Cd2GeN2 (space group #135); ML-r2SCAN; bulk modulus: 100 GPa
LaDySc3Al3O12 (space group #164); ML-r2SCAN; electronic permittivity by r2SCAN: 4.15
I-42d AgAlTe2(110) on P42/nmc ZrO2(100), fit 3; ML-r2SCAN+rVV10 with HSE06 band edges; valence offset (film less substrate): 3.55 eV
Zr3Cu4Ge6(3 1 -1) surface (space group #5); ML-r2SCAN; work function: 4.34 eV
film of fcc Ni(111) on cubic Mg2Sn(111); ML-r2SCAN+rVV10 with HSE06 band edges (remark: this method failed a lab check); electron barrier: -0.08 eV
MgS0.375Te0.625/In0.1875Al0.0625Ga0.75As0.25P0.75 on InAs(110); ML-HSE06 + spin-orbit coupling (remark: this method failed a lab check); electron barrier from the first layer into the second: -1.18 eV
Nb3Al3VGaO16 (space group #11), Nb_Al defect; ML-r2SCAN with HSE06 band edges (remark: further charges may be stable); transition level above valence band (+1/0): 3.37 eV
BaMg3(O2)4 (space group #13); ML-r2SCAN; shear modulus: 50 GPa
junction between PbSnO3 and BiLuO3 (substrate: Ba0.5Pb0.5TiO3(001)); an ML model of a dielectric-dependent hybrid + spin-orbit coupling (remark: this method failed a lab check); hole barrier from the first layer into the second: -0.58 eV
GeSb4As3(01-15) surface (space group #160); ML-r2SCAN; work function: 4.47 eV
ordered Mg0.25Zn0.75TaSi2Rh2 (space group #123); ML-r2SCAN; formation energy: -0.66 eV per atom
monoclinic TiO(001)/P-Ti3AlC(110); ML-r2SCAN+rVV10 (remark: this method failed a lab check); work of separation: 3.43 J/m²
a-TiCoO3 on top of 4H-SiC; ML-r2SCAN with hybrid band edges (remark: a learned potential made the glass; this method failed a lab check); electron barrier: -0.22 eV
K2Ti2S5(0 1 0) surface (space group #15), from the bulk band edges; ML-r2SCAN; ionization potential: 5.15 eV
Li3UNb3Mo2O18 (space group #2); ML-HSE06; predicted band gap: 3.87 eV
Ca3Ge2O6(OF)2·2H2O (space group #9), neutral Va_O defect, oxygen-rich environment; ML-r2SCAN; formation energy: 1.16 eV
Y2Er3ScS9 (space group #87); ML-r2SCAN; mean electron effective mass: 0.76 electron masses
a-Al2O3–crystalline Os3TaC4 interface; ML-r2SCAN (remark: a learned potential made the glass); unrelaxed work of separation: 1.28 J/m²
Cu with Rh in solid solution (850 K); ML-r2SCAN; free energy of segregation to grain boundaries: -0.13 eV
GaNb3O9 (space group #51); ML-r2SCAN+D4; formation energy: -2.69 eV per atom
Lu2NiO5 (space group Cmcm); ML-r2SCAN+U (remark: without LO-TO splitting); highest zone-center phonon frequency: 725 cm⁻¹
ζ-Fe2N; ML-r2SCAN; mean linear thermal expansion at 300 K: 11.7 ppm/K
cubic antiperovskite Ca3PN(100)/orthorhombic ScAlN2(100) [wurtzite (11-20)] heterojunction, fit 2; ML-r2SCAN+rVV10 with HSE06 band edges; valence offset (film less substrate): 1.89 eV
RaSr(O2)2 (space group #12); ML-r2SCAN; hole mass: 2.55 m_e
MgCrRh4Ge2 (space group #123); ML-r2SCAN; formation energy: -0.55 eV per atom
melt-quenched amorphous Te0.4As0.34Ga0.19Si0.07; an ML model of a learned potential; density: 4.93 g/cm³
Sr2SiSe4 (space group P21/m), Ba on Sr's site, in the growth that favours it most; ML-r2SCAN+rVV10 with HSE06 band edges (remark: further charges may be stable); formation energy with Fermi level in mid gap: 0.01 eV
melt-quenched amorphous silicon yttrium aluminum oxynitride (Si0.61Y0.29Al0.1O1.161N0.429); ML-HSE06 (remark: a learned potential made the glass); predicted gap with tail states: 4.62 eV
Ca8Au2Bi(1 0 -1) surface (space group #12); ML-RPBE; adsorption energy of H by RPBE: -0.58 eV
Ag3MgPt (space group #102); ML-r2SCAN; bulk modulus: 114 GPa
Sn (space group #141), isolated Pd solute atom; ML-r2SCAN; heat of solution from its element: -0.49 eV
monolayer Bi2Te3 on Pb(100); ML-r2SCAN+rVV10 with HSE06 band edges (remark: this method failed a lab check); electron barrier: -0.73 eV